Approximate values: calculated results with some random noise added.

Note on Ni(i) diffusion in rhombohedral LiTaO3 (neutral charge state): barrier to migration along the (0 0 1) plane with approximate HSE is about 0.7 eV.
In approximate HSE, the barrier to long-range migration in three dimensions associated with Mo(i) diffusion in zinc-blende ZnS (neutral charge state) (remark: At the highest saddle the closed shell isn't the lowest electronic state; If the spin changes on the way, to 4 unpaired electrons, the barrier in r2SCAN could be as low as 0.73 eV; If the spin changes on the way, to 4 unpaired electrons, the barrier in HSE06 could be as low as 0.77 eV; If the spin changes on the way, to 2 unpaired electrons, the barrier in r2SCAN in the smaller cell could be as low as 1.20 eV) is about 1.9 eV.
In approximate r²SCAN, the barrier to long-range migration in three dimensions associated with Ca migration by the interstitial mechanism in SrTiO3 (I4/mcm, tetragonal, charge +2) is about 1.5 eV.
With approximate r²SCAN, the barrier to migration along the (0 0 1) plane for P(i) diffusion in rhombohedral LiTaO3 (3+ charge state) is 3.68 eV.
Density functional theory with approximate r²SCAN puts the barrier to long-range migration in three dimensions for Ni migration by the interstitial mechanism in SiC (F-43m, 3C, charge 0) at 2.39 eV.
For a system consisting of As migration by the interstitial mechanism in GaP (F-43m, zinc-blende, charge +1), the approximate HSE barrier to long-range migration in three dimensions is 0.8 eV.
Entry for Cr(i) diffusion in θ-Al2O3 (neutral charge state, unpaired electrons: 4): approximate HSE migration energy barrier along the [0 1 0] direction = 0.23 eV.
Next is As migration by the vacancy mechanism in TiSi2 (Fddd, C54, on Si's site, paired with a vacancy of Si), where approximate r²SCAN puts the migration energy barrier along the [3 -1 0] direction at 0.64 eV.
The approximate HSE functional places the barrier to long-range migration in three dimensions for migration of the Ti(In)–Vac(In) pair in zinc-blende InP (2- charge state) at about 1.6 eV.
The approximate HSE value of the barrier to migration along the (0 0 1) plane for Ge(i) diffusion in bulk 2H-WS2 (2+ charge state) (remark: r2SCAN's barrier changed by -0.18 eV from the smaller supercell to the larger, so it may not be converged in the cell's size) is 0.96 eV.
For the barrier to long-range migration in three dimensions of Mg migration by the interstitial mechanism in C (Fd-3m, diamond-cubic, charge +2), approximate HSE yields about 2.3 eV.
The barrier to long-range migration in three dimensions for B(i) diffusion in zinc-blende ZnTe (1+ charge state), according to approximate HSE, is about 0.76 eV.
Applied to He(i) diffusion in zinc-blende InP (neutral charge state), approximate HSE gives the barrier to long-range migration in three dimensions as 0.62 eV.
For a system consisting of H migration by the interstitial mechanism in SnO (P4/nmm, tetragonal, charge +1), the approximate HSE barrier to migration along the (0 0 1) plane is about 0.67 eV.
The entry for H(i) diffusion in ordered ferroelectric HfZrO4 (1- charge state) records the approximate r²SCAN migration energy barrier along the [0 0 1] direction as 0.86 eV.
In approximate r²SCAN, the barrier to long-range migration in three dimensions associated with Sn(i) diffusion in corundum Al2O3 (4+ charge state) (remark: 1 of the search's elastic bands or relaxations gave no result, which could hide a lower path; In r2SCAN a form with the displaced host atom further from the guest, or the host further rearranged, lies up to 0.4 eV below the lowest compact form) is 3.95 eV.
